Q: What does ML-DFT-r2SCAN give for NbRh2Al in P4/mmm, no. 123?
A: The modulus of rigidity is 114 GPa.